| Crystal | Space group | Case | Theory | Remark | Result |
|---|---|---|---|---|---|
| orthorhombic Ni6InTe2 | #65 | - | ML-r2SCAN | - | shear elastic modulus 45.6 GPa |
| Ge(100) [Fd-3m] with a Cs(110) [Im-3m] overlayer | - | - | ML-r²SCAN+rVV10 | this method failed a lab check | separation work 1.05 J/m² |
| tetragonal Li3La3Ge2 | #115 | - | ML-r2SCAN | - | formation energy from the elements -0.52 eV atom⁻¹ |
| trigonal Al3AsS3 | #156 | - | ML-r2SCAN | - | optical dielectric constant 5.47 |
| tetragonal In2CrRh | #123 | (110)-oriented surface | ML-RPBE | - | H adsorption energy (RPBE) -0.13 eV |
| hexagonal Y2ZrTiN2O4 | #185 | - | ML-r²SCAN+U | - | formation energy from the elements -3.09 eV atom⁻¹ |
| lacunar spinel AlMo4S8 | #216 | (100)-oriented surface | ML-r2SCAN | - | r2SCAN Ead(OOH) 3.65 eV |
| Ru(0001) coating on YF3(001) | - | - | ML-r²SCAN+rVV10 with HSE06 band edges | - | electron Schottky barrier 4.31 eV |
| rhombohedral Ba3SrSnO6 | #167 | (10-14)-oriented surface, from the bulk band edges | ML-r2SCAN | - | ionisation energy 4.04 eV |
| rhombohedral Pd (palladium) | #166 | dilute As solute | ML-r²SCAN+rVV10 | - | solution enthalpy referenced to the pure solute element -1.07 eV |
| Si25.1Sr7.3B4O63.6 glass | - | - | ML-r²SCAN+rVV10 | a learned potential made the glass | energy of formation ΔEf -3.01 eV atom⁻¹ |
| monoclinic Nd3GdAl4O12 | #6 | - | ML-r2SCAN | 4f levels left out | predicted VBM–CBM gap 4.69 eV |
| orthorhombic Sc2Te3 (scandium(III) telluride) | #70 | Zn(Sc) | ML-r²SCAN with HSE06 band edges | further charges may be stable | acceptor ionization energy (0/−) 0.00 eV |
| tetragonal La2YBi2 | #127 | - | ML-r2SCAN | - | bulk modulus B 54 GPa |
| orthorhombic WZn3C2 | #31 | - | ML-r2SCAN | - | predicted VBM–CBM gap 0.00 eV |
| hexagonal Hf2SiN | #194 | - | ML-r²SCANh | - | formation energy from the elements -1.21 eV atom⁻¹ |
| HfNbS4 (2L) | - | - | ML-r²SCAN+rVV10 | this method failed a lab check | interfacial work of separation 0.325 J/m² |
| orthorhombic Sc7SbSe5 | #63 | - | ML-r²SCAN+rVV10 | - | plasma energy ħω_p 2.21 eV |
| tetragonal AuV3C4 | #139 | - | ML-r2SCAN | - | shear elastic modulus 131 GPa |
| TiTe2/monolayer SnO | - | - | ML-r²SCAN+rVV10 | - | Wad (unrelaxed) 0.22 J/m² |
| Pt3O4(100) [Fd-3m] with a CsBr(100) [Pm-3m] overlayer | - | - | ML-r²SCAN+rVV10 | this method failed a lab check | separation work 0.83 J/m² |
| orthorhombic Gd8Al7CdSi7Ni4 | #62 | (013)-oriented surface | ML-r2SCAN | - | vacuum work function 3.77 eV |
| tetragonal Na3Mg6TaNb3O14 | #82 | - | ML-r2SCAN | - | optical dielectric constant 5.12 |
| monoclinic GeS2 (germanium(IV) sulfide) | #14 | N(Ge) | an ML model of the study of a defect (r²SCAN+rVV10, against HSE06's band edges, with one trapped carrier's self-interaction removed) | further charges may be stable | defect formation enthalpy at mid-gap EF under the growth conditions most favourable to the defect 3.29 eV |
| triclinic C6H17PN2O5 | #2 | - | ML-r²SCAN+rVV10 | - | me* 3.0 m_0 |
| InF3(11-20) [R-3c] with a Nb(100) [Im-3m] overlayer | - | - | ML-r²SCAN+rVV10 | this method failed a lab check | separation work 2.82 J/m² |
| Cu8TeS5 | F-43m | (331) surface | ML-r2SCAN | - | vacuum work function 5.41 eV |
| In0.5Ga0.5As0.8125P0.1875/AlAs0.5Sb0.5 heterojunction, strained to GaSb (001) | - | - | ML-HSE06 with spin–orbit coupling | this method failed a lab check | valence band offset Ev(In0.5Ga0.5As0.8125P0.1875) − Ev(AlAs0.5Sb0.5) 0.14 eV |
| monoclinic Zn15PdO16 | #8 | - | ML-HSE06 | - | optical dielectric constant 4.06 |
| trigonal Sr3Rh3Ge2TaO14 | #150 | (10-10)-oriented surface | ML-r2SCAN | - | γ_surf 1.19 J/m² |
| Fm-3m HoTe(100) on Cmce Ba2PdF6(100) | - | - | ML-r²SCAN+rVV10 | this method failed a lab check | separation work 1.92 J/m² |
| tetragonal Sn4Pd3PtS8 | #84 | - | ML-r2SCAN | - | shear elastic modulus 27.6 GPa |